compound & space group & system & theory & remark & result \\
\hline
β-Ca & - & dilute Cu impurity & ML-r²SCAN & - & heat of solution with respect to the pure elemental solute 0.72 eV \\
(1 1 0) chalcopyrite InAuS2 surface & - & - & ML-r2SCAN+rVV10 & - & valence band maximum below the vacuum level 5.68 eV \\
amorphous B–Hf–Ge–Ba–O (14.1 at.% B, 11.5 at.% Hf, 7.4 at.% Ge, 4.1 at.% Ba and 63 at.% O) & - & - & ML-r2SCAN+rVV10 & a learned potential made the glass & energy of formation ΔEf -2.85 eV/atom \\
CoNiBe2 & Fm-3m & - & ML-r²SCAN & - & shear elastic modulus 141 GPa \\
monolayer antimonene on Co(0001) & - & - & ML-r2SCAN+rVV10 with HSE06 band edges & this method failed a lab check & n-type barrier height 0.79 eV \\
interface of PbHfO3 with PbZrO3, strained to KTaO3 (001) & - & - & an ML model of a dielectric-dependent hybrid+SOC & this method failed a lab check & conduction band offset Ec(second layer) − Ec(first layer) 0.17 eV \\
Sc3Ag4BPd2Rh2 & P-3m1, no. 164 & - & ML-r²SCAN & - & bulk modulus B 128 GPa \\
AcSiHg2GeP5 & R3, no. 146 & - & ML-HSE06 & - & predicted VBM–CBM gap 0.89 eV \\
GeAs2Se4 & Cm, no. 8 & native selenium interstitial, under the most favorable growth conditions for the defect & ML-r2SCAN+rVV10 with HSE06 band edges & further charges may be stable & defect formation energy E^f for a mid-gap Fermi level 1.41 eV \\
SnIr3Ga4 & R-3m, no. 166 & - & ML-r²SCAN & - & shear elastic modulus 36.8 GPa \\
hexagonal BeO(10-10) grown on cubic BaSnO3(110) & - & - & ML-r2SCAN+rVV10 with HSE06 band edges & - & valence band offset Ev(film) − Ev(substrate) -0.08 eV \\
PtCu3O4 & Cc, no. 9 & - & ML-r2SCAN+U & - & predicted VBM–CBM gap 0.60 eV \\